Estimated by a model fitted to DFT

* LiO3Ta [R3c], In hopping between interstitial positions, rhombohedral, triply positive: ML-estimated r2SCAN migration barrier 2.37 eV
* O2Zr [P21/c], Ru hopping between interstitial positions, monoclinic, net charge 0: ML-r2SCAN migration barrier 2.55 eV
* Cu2O [Pn-3m], Ru hopping between interstitial positions, cuprite, triply positive: ML-estimated r2SCAN migration barrier 1.02 eV
* S2W [P63/mmc], Ge hopping between interstitial positions, bulk 2H, net charge 0: ML-r2SCAN migration barrier 0.97 eV
* CSi [F-43m], As hopping between interstitial positions, 3C, doubly positive: ML-predicted r2SCAN migration barrier 2.82 eV
* Ru [P63/mmc], O migration by the vacancy mechanism, hcp, on Ru's site, paired with a vacancy of Ru: ML-estimated r2SCAN migration barrier 1.68 eV
* Ge [Fd-3m], V(Ge)-mediated Mn(Ge) diffusion, diamond-cubic, singly negative: ML-r2SCAN migration barrier 1.06 eV
* GeO2 [P3121], B migration by the interstitial mechanism, α-quartz, charge +3: ML-predicted r2SCAN migration barrier 0.87 eV
* FOY [R-3m], Ta hopping between interstitial positions, rhombohedral, net charge 0: ML-predicted r2SCAN migration barrier 1.65 eV
* BN [F-43m], K hopping between interstitial positions, zinc-blende, singly positive: ML-estimated r2SCAN migration barrier 1.78 eV
* Al2O3 [C2/m], P hopping between interstitial positions, θ-phase, singly positive: surrogate r2SCAN migration barrier 0.7 eV
* HfO2 [P21/c], Cr migration by the interstitial mechanism, monoclinic, charge +2: ML-estimated r2SCAN migration barrier 2.96 eV
* Si [Fd-3m], I hopping between interstitial positions, diamond-cubic, singly positive: estimated r2SCAN migration barrier 1.76 eV
* GaSb [F-43m], Nb hopping between interstitial positions, zinc-blende, doubly positive: ML-predicted r2SCAN migration barrier 1.53 eV
* SZn [F-43m], V(Zn)-mediated La(Zn) diffusion, zinc-blende, singly negative: estimated HSE06 migration barrier 1.82 eV
* Ga2O3 [C2/m], V(Ga)-mediated C(Ga) diffusion, β-phase, doubly negative: ML-HSE06 migration barrier 3.12 eV
* GaP [F-43m], B migration by the interstitial mechanism, zinc-blende, charge +3: surrogate r2SCAN migration barrier 1.19 eV
* WSe2 [P63/mmc], B migration by the interstitial mechanism, bulk 2H, charge +1: surrogate HSE06 migration barrier 1.11 eV
* ZrSiO4 [I41/amd], Sb migration by the interstitial mechanism, zircon-type, charge -1: ML-r2SCAN migration barrier 0.5 eV
* HfO4Si [I41/amd], Ar hopping between interstitial positions, zircon-type, net charge 0: ML-predicted r2SCAN migration barrier 0.17 eV
* O3Sc2 [Ia-3], vanadium hopping between interstitial positions, bixbyite, net charge +5: ML-estimated r2SCAN migration barrier 2.05 eV
* Rh [Fm-3m], N migration by the vacancy mechanism, fcc, on Rh's site, paired with a vacancy of Rh: surrogate r2SCAN migration barrier 1.28 eV
* Y2O3 [Ia-3], Sr migration by the vacancy mechanism, bixbyite, on Y's site, paired with a vacancy of Y, charge -4: ML-estimated HSE06 migration barrier 2.58 eV
* CdTe [F-43m], Zr hopping between interstitial positions, zinc-blende, net charge +4: surrogate r2SCAN migration barrier 1.5 eV
* AsGa [F-43m], W hopping between interstitial positions, zinc-blende, singly positive: surrogate r2SCAN migration barrier 1.13 eV
* OSn [P4/nmm], As hopping between interstitial positions, tetragonal, triply positive: ML-estimated HSE06 migration barrier 1 eV
* CaF2 [Fm-3m], La hopping between interstitial positions, fluorite-type, triply positive: ML-estimated r2SCAN migration barrier 3.05 eV
* MgO [Fm-3m], Sb hopping between interstitial positions, rock-salt, singly positive: surrogate r2SCAN migration barrier 0.8 eV
* TeZn [F-43m], V(Zn)-mediated Y(Zn) diffusion, zinc-blende, singly negative: surrogate r2SCAN migration barrier 1.47 eV
* InP [F-43m], V(In)-mediated Nb(In) diffusion, zinc-blende, singly negative: ML-predicted r2SCAN migration barrier 1.77 eV
* ordered In0.5Ga0.5As [P-4m2], Se hopping between interstitial positions, ordered zinc-blende, net charge 0: ML-predicted r2SCAN migration barrier 0.62 eV
* Si2Ti [Fddd], V(Ti)-mediated Li(Ti) diffusion, C54: surrogate r2SCAN migration barrier 3.02 eV